Machine-learning estimates, not calculations

With ML-estimated r²SCAN+rVV10, we obtain for Nb3B4 (001) grown on rhombohedral Ga2O3 (01-12) (remark: this method failed a lab check: work of separation) a work per unit area to separate the interface into two free surfaces of 2.8 J m-2.
With ML-estimated r²SCAN+rVV10, we obtain for WN (0001) grown on SiO2 (001) [P4_12_12] (remark: this method failed a lab check: work of separation) a work per unit area to separate the interface into two free surfaces of 2.6 J m-2.
With ML-estimated r²SCAN+rVV10, we obtain for δ-NbN (100) grown on CoSi (100) a work per unit area to separate the interface into two free surfaces of 2.8 J m-2.
Calculations on TiSe (10-10) grown on TiB (001) with ML-estimated r²SCAN+rVV10 yield a work per unit area to separate the interface into two free surfaces of 2.7 J m-2.
Calculations on a Bi (0001)/C-terminated Ti3AlC (001) (antiperovskite structure) stack with ML-estimated r²SCAN+rVV10 (remark: this method has passed no lab check, and failed one on pairs that react) yield a reversible work per unit area to separate the interface into two free surfaces of 1.6 J m-2.
With ML-estimated r²SCAN+rVV10, we obtain for SrNbO3 (100) grown on TaSi2 (10-10) a work per unit area to separate the interface into two free surfaces of 2.4 J m-2.
Calculations on HoTe (100) grown on RuAl (111) with ML-estimated r²SCAN+rVV10 yield a work per unit area to separate the interface into two free surfaces of 2.7 J m-2.
With ML-estimated r²SCAN+rVV10, we obtain for Pnma Ir3Si4(100) on Pnma Co2Si(101) a work per unit area to separate the interface into two free surfaces of 4.1 J m-2.